Neural-network predictions for real and hypothetical materials (not simulated directly):

When CsMgFeF<sub>6</sub> [P3] is calculated with ML-r²SCAN, the electron density of states mass is 34 m_e. We ran ML-r²SCAN+rVV10 on La<sub>6</sub>Fe<sub>4</sub>Br<sub>15</sub>N<sub>5</sub> [R-3] and found that its electron density of states mass is 10.0 m_e. We ran ML-r²SCAN on Cs2Sr2NpO6 [C2/m] and found that its electron density of states mass is 12.1 m_e. When BaSiS<sub>3</sub> [C2/c] is calculated with ML-r²SCAN+rVV10, the electron density of states mass is 3.1 m_e. We ran ML-r²SCAN on RbLiO [P4/nmm] and found that its electron density of states mass is 0.42 m_e. We ran ML-r²SCAN+rVV10 on Na3CdAsSe4 [P21/c] and found that its electron density of states mass is 1.87 m_e. We ran ML-r²SCAN+rVV10 on B<sub>15</sub>H<sub>12</sub>O<sub>2</sub> [P2<sub>1</sub>] and found that its electron density of states mass is 6.9 m_e. When ThSiN [R-3m] is calculated with ML-r²SCAN, the electron density of states mass is 1.91 m_e. We ran ML-r²SCAN+U on Sr2DyWO6 [C2/m] and found that its electron density of states mass is 1.54 m_e. When CsPaAs2 [R-3m] is calculated with ML-r²SCAN+rVV10, the electron density of states mass is 14.6 m_e. When K2NaBiF6 [Fm-3m] is calculated with ML-r²SCAN, the electron density of states mass is 4.0 m_e. When Sc2In4O9 [P-3c1] is calculated with ML-r²SCAN, the electron density of states mass is 0.34 m_e. We ran ML-r²SCAN+U+rVV10 on Li<sub>6</sub>CrWCl<sub>11</sub> [Fm-3m] and found that its electron density of states mass is 4.4 m_e. We ran ML-r²SCAN on SnP3O8 [C2/m] and found that its electron density of states mass is 3.3 m_e. We ran ML-r²SCAN on Ca<sub>2</sub>H<sub>3</sub>Ga<sub>5</sub>O<sub>11</sub> [C2] and found that its electron density of states mass is 0.38 m_e. When Cs<sub>6</sub>RbNa<sub>2</sub>Rh<sub>3</sub>I<sub>18</sub> [P-1] is calculated with ML-r²SCAN+rVV10, the electron density of states mass is 2.67 m_e. When RbPCl6 [R-3m] is calculated with ML-r²SCAN+rVV10, the electron density of states mass is 0.73 m_e. When SrBa<sub>2</sub>Cl<sub>7</sub> [C2/m] is calculated with ML-r²SCAN, the electron density of states mass is 11.9 m_e. When CsGe<sub>3</sub>Cl<sub>7</sub> [C2/m] is calculated with ML-r²SCAN+rVV10, the electron density of states mass is 1.33 m_e. When KNa2Be6As3H6 [Cmcm] is calculated with ML-r²SCAN, the electron density of states mass is 0.99 m_e. When Na<sub>6</sub>BaS<sub>4</sub> [P6<sub>3</sub>mc] is calculated with ML-r²SCAN, the electron density of states mass is 0.38 m_e. When brownmillerite Sr<sub>2</sub>MnGaO<sub>5</sub> is calculated with ML-HSE, the electron density of states mass is 0.83 m_e. When CsCdCl<sub>3</sub> (caesium cadmium chloride) [Pm-3m] is calculated with ML-r²SCAN+rVV10, the electron density of states mass is 0.29 m_e. We ran ML-r²SCAN+U on Ti<sub>3</sub>Mn<sub>5</sub>As<sub>6</sub>Pb<sub>2</sub>O<sub>30</sub> [R3] and found that its electron density of states mass is 5.9 m_e.